Estimates, from a fitted model

# ML-estimated thermal conductivity [W/(m K)]; ML-estimated volume per atom [Å^3]; ML-estimated Debye temperature [kelvin]; ML-estimated melting point [kelvin]
VCuO2 | 5.0 10.87 450 1875
SrGaAgSb2 | 1.23 27.1 210 1092
Se4Te5O | 1.05 28.2 160 586
Ag3Al17S27 | 2.46 20.3 360 1446
Sm2Sr3S6 | 1.57 26.2 280 1918
Zr0.8Ti0.2CoSb | 11.6 18.27 390 1857
NiPRh | 21.8 11.91 400 1570
NaY(MoO4)2 | 2.98 13.12 370 1405
Ba5Er2ZrTb2O13 | 1.24 17.19 350 2297
FeMn1.82Ru0.08O4 | 4.90 10.89 480 1682
Ta3Ge | 11.6 17.09 260 2453
Mo7W3Cl2O20 | 5.9 12.47 380 1529
K3AgTe2 | 1.09 39.9 140 992
BaLu2Sc2O7 | 2.26 13.37 450 2412
Ce2SeO2 | 3.55 19.85 310 2367
NiGaS | 10.9 15.18 360 1161